Formula  Symmetry  Case  Method  Remark  Transition level ε(-1/0) measured from the VBM [eV]
Ca3TeO6  P21/c  Zr on Te's site  ML-HSE06 hybrid DFT  further charges may be stable  1.1
Ba6SrZr(BO3)6  R-3  Al on Zr's site  ML-r2SCAN with HSE06 band edges  further charges may be stable  1.4
thallium gold selenide TlAuSe  Cmcm, #63  Au vacancy defect  ML-r2SCAN+rVV10 with HSE06 band edges  further charges may be stable  0.0
Ag2BaS4Si  Pmn21, #31  K-for-Ba substitution  ML-HSE06 hybrid DFT  further charges may be stable  0.0
FrCrP2S7  C2  Fr vacancy  ML-HSE06 hybrid DFT  further charges may be stable  0.4
CuHgMgSSe3Y  P-1, #2  Li-for-Hg substitution  ML-r2SCAN with HSE06 band edges  further charges may be stable  0.1
strontium calcium indium selenide Sr7CaIn16Se32  Fddd, #70  Se vacancy defect  ML-DD-RSH-CAM  further charges may be stable  2.4
zinc beryllium telluride ZnBe2Te3  P3m1, #156  Be vacancy defect  ML-r2SCAN with HSE06 band edges  further charges may be stable  0.1
lithium lanthanum phosphide Li3LaP2  P-3m1, #164  Li-on-P antisite  ML-r2SCAN with HSE06 band edges  further charges may be stable  0.8
ordered In0.75Al0.25P  P-43m, #215  Ti-for-Al substitution  ML-r2SCAN with HSE06 band edges  further charges may be stable  1.9
HOSb  Pnma, #62  Si-for-Sb substitution  ML-r2SCAN+rVV10 with HSE06 band edges  further charges may be stable  1.3
CuHfNaSSe2  Cmcm, #63  Ce-for-Na substitution  ML-HSE06 hybrid DFT  further charges may be stable  1.5
LiGaW2O8  P2/c  N on O's site  ML-HSE06 hybrid DFT  further charges may be stable  2.0
Mg3ZnTe4  P-43m  Li on Mg's site  ML-r2SCAN+rVV10 with HSE06 band edges  further charges may be stable  0.5
BCuO2  I-42d, #122  N-for-O substitution  ML-HSE06 hybrid DFT  further charges may be stable  1.4
Si6Ge2SeS9  P1  S vacancy  ML-r2SCAN with HSE06 band edges  further charges may be stable  1.7
lead oxide Pb2O3  R-3, #148  S-for-O substitution  ML-r2SCAN+rVV10 with HSE06 band edges  further charges may be stable  2.0
cubic MgO2  -  interstitial H  ML-r2SCAN with HSE06 band edges  further charges may be stable  2.3
sodium neodymium bromide Na3NdBr6  R3, #146  Br vacancy defect  ML-DD-RSH-CAM  further charges may be stable; 4f levels left out  6.1
strontium aluminum niobium oxide Sr2AlNbO6  P21/c, #14  Ti-for-Nb substitution  ML-HSE06 hybrid DFT  further charges may be stable  0.8
Li3BN2  P21/c  Ga on N's site  ML-HSE06 hybrid DFT  further charges may be stable  3.1
rhenium iodide ReI3  P21/m, #11  Se-for-I substitution  ML-r2SCAN+rVV10 with HSE06 band edges  further charges may be stable  1.0
ordered Sc0.25Ga0.75N  Cm, #8  N vacancy defect  ML-HSE06 hybrid DFT  further charges may be stable  3.2
Cl6F3GaRh2  R-3c, #167  Zr-for-Ga substitution  ML-HSE06 hybrid DFT  further charges may be stable  3.0
O6PdSrTe  P312, #149  O vacancy defect  ML-r2SCAN with HSE06 band edges  further charges may be stable  2.7
lead indium sulfide Pb2In2S5  Cmcm, #63  S-on-In antisite  ML-r2SCAN with HSE06 band edges  further charges may be stable  0.5
As2O8SrZn2  P21/c, #14  Co-for-O substitution  ML-r2SCAN with HSE06 band edges  further charges may be stable  4.3
LiBaAlBi2 intermetallic  I-4m2, #119  vanadium-for-Bi substitution  ML-HSE06 hybrid DFT  further charges may be stable  0.2
As2GeZn  I-42d, #122  O-for-As substitution  ML-r2SCAN with HSE06 band edges  further charges may be stable  0.4
strontium gallium oxide SrGa2O4  P21/c, #14  Au-for-Sr substitution  ML-HSE06 hybrid DFT  further charges may be stable  2.5
BaZn(BO3)F  P-6  Na on Ba's site  ML-r2SCAN with HSE06 band edges  further charges may be stable  1.3
β-O3Te  -  N-for-O substitution  ML-r2SCAN with HSE06 band edges  further charges may be stable  2.6